# Predictions of a model fitted to DFT for real and hypothetical materials

ML-r2SCAN+rVV10 run on triclinic Nb5Rb4Cs6Br25Cl5 (P-1) finished: electron effective mass = 6.3 mₑ
ML-DFT (r2SCAN) run on monoclinic NpCeSr2N4 (P2/m) finished: electron effective mass = 2.45 mₑ
ML-r2SCAN+U run on monoclinic Cu3SiAg6Ge2O12 (P2/m) finished: electron effective mass = 1.47 mₑ
ML-DFT (r2SCAN) run on rhombohedral ThBa2PoO6 (R-3) finished: electron effective mass = 0.83 mₑ
ML-r2SCAN+U run on orthorhombic FeSb5O7 (Pmmm) finished: electron effective mass = 0.69 mₑ
ML-r2SCAN+rVV10 run on C13H13Cl2NO (P21) finished: electron effective mass = 6.2 mₑ
ML-r2SCAN+U run on monoclinic FeIn2Mn7Ho3O21 (P2_1/c) finished: electron effective mass = 1.92 mₑ
ML-r2SCAN+U run on monoclinic V2CaSi4O12 (C2) finished: electron effective mass = 25.7 mₑ
ML-r2SCAN+rVV10 run on orthorhombic Bi8CuIn21SrSe45 (Pnma) finished: electron effective mass = 0.269 mₑ
ML-DFT (r2SCAN) run on orthorhombic VNa3O2Se2 (Pbca) finished: electron effective mass = 9.8 mₑ
ML-r2SCAN+rVV10 run on hexagonal TcBaO3 (P6_3/mmc) finished: electron effective mass = 2.23 mₑ
ML-r2SCAN+rVV10 run on triclinic C12H9BrCl4O (P-1) finished: electron effective mass = 5.6 mₑ
ML-r2SCAN+rVV10 run on monoclinic C3H6ClNO (P2_1/c) finished: electron effective mass = 5.2 mₑ
ML-DFT (r2SCAN) run on monoclinic PaV2RbO8 (C2/m) finished: electron effective mass = 2.46 mₑ
ML-r2SCAN+rVV10 run on PbGd2I2 (P-3m1) finished: electron effective mass = 0.38 mₑ
ML-DFT (r2SCAN) run on Li4AlRh3O8 (R-3m) finished: electron effective mass = 1.17 mₑ
ML-r2SCAN+rVV10 run on cubic FeWGe (F-43m) finished: electron effective mass = 0.250 mₑ
ML-r2SCAN+rVV10 run on triclinic C6H20CuN4O6 (P-1) finished: electron effective mass = 33 mₑ
ML-r2SCAN+rVV10 run on La2NI3 (C2/m) finished: electron effective mass = 1.32 mₑ
ML-r2SCAN+U+rVV10 run on monoclinic PaTe5O15 (P2_1/m) finished: electron effective mass = 1.59 mₑ
ML-r2SCAN+rVV10 run on monoclinic Bi2Ba6AsP (P2_1/c) finished: electron effective mass = 0.219 mₑ
ML-r2SCAN+rVV10 run on triclinic In2Al4Te3S12 (P1) finished: electron effective mass = 1.01 mₑ
ML-r2SCAN+rVV10 run on triclinic C8H12V2O11 (P-1) finished: electron effective mass = 15.4 mₑ
ML-r2SCAN+rVV10 run on monoclinic NiTeSe2 (P2_1) finished: electron effective mass = 0.70 mₑ